Surrogate-model predictions

Q: What does ML-predicted r2SCAN+rVV10 give for a β-W(100)/α-ZnAl$_{2}$S$_{4}$(100) junction (remark: this method failed a lab check: work of separation)?
A: The separation work is 3 J m⁻².

Task: estimate the ML-predicted r2SCAN+rVV10 result for Mo(110) on YOF(0001) (rhombohedral oxyfluoride structure) (remark: this method failed a lab check: a work of adhesion's change between two substrates).
Answer: ideal work of separation (W$_{sep}$) 0.6 J m⁻²

Task: estimate the ML-predicted r2SCAN+rVV10 result for the HfSi(111)/Mg(0001) interface (remark: this method has passed no lab check, and failed one on pairs that react).
Answer: ideal work of separation (W$_{sep}$) 1.9 J m⁻²

Q: What does ML-predicted r2SCAN+rVV10 give for Im-3m Mo(111) on P63/mmc K3Sb(0001) (remark: this method failed a lab check: work of separation)?
A: The separation work is 1 J m⁻².

Q: What does ML-predicted r2SCAN+rVV10 give for a body-centered tetragonal In(110)/tetragonal CdSnAs$_{2}$(110) junction (remark: this method failed a lab check: work of separation)?
A: The separation work is 1 J m⁻².

Task: estimate the ML-predicted r2SCAN+rVV10 result for Fm-3m Ir2P(100) on Pm-3m SrHg(110).
Answer: separation work 2.8 J m⁻²

Task: estimate the ML-predicted r2SCAN+rVV10 result for a tetragonal Ta$_{2}$Ni(101)/β-NaN$_{3}$(11$\bar{2}$0) junction (remark: this method failed a lab check: work of separation).
Answer: separation work 0.9 J m⁻²

Task: estimate the ML-predicted r2SCAN+rVV10 result for a tetragonal CuMnAs(001)/C15 YRh$_{2}$(111) junction.
Answer: separation work 3.3 J m⁻²

Q: What does ML-predicted r2SCAN+rVV10 give for Fm-3m Au(110) on P-3m1 CaCd2Sb2(01-11) (remark: this method failed a lab check: work of separation)?
A: The separation work is 1.5 J m⁻².

Task: estimate the ML-predicted r2SCAN+rVV10 result for Fm-3m YB12(111) on P-3m1 CaCd2Sb2(0001) (remark: this method failed a lab check: work of separation).
Answer: separation work 1.3 J m⁻²

Task: estimate the ML-predicted r2SCAN+rVV10 result for Fm-3m NdSe(100) on I41/a CaWO4(001) (remark: this method failed a lab check: work of separation).
Answer: separation work 0.8 J m⁻²

Task: estimate the ML-predicted r2SCAN+rVV10 result for a cubic SrMg(111)/cubic TiCoSb(110) junction (remark: this method failed a lab check: work of separation).
Answer: separation work 1.9 J m⁻²

Task: estimate the ML-predicted r2SCAN+rVV10 result for a tetragonal LaOF(001)/cubic RuS$_{2}$(100) junction.
Answer: separation work 1.3 J m⁻²

Task: estimate the ML-predicted r2SCAN+rVV10 result for I-4 Ti3Ge(101) on P21/c MoO2(10-1).
Answer: separation work 3.8 J m⁻²

Q: What does ML-predicted r2SCAN+rVV10 give for Im-3m Nb(110) on P-3m1 MgCl2(0001) (remark: this method failed a lab check: work of separation)?
A: The separation work is 0.2 J m⁻².

Q: What does ML-predicted r2SCAN+rVV10 give for a bcc Li(100)/cementite-type Cr$_{3}$C(011) junction?
A: The separation work is 2.5 J m⁻².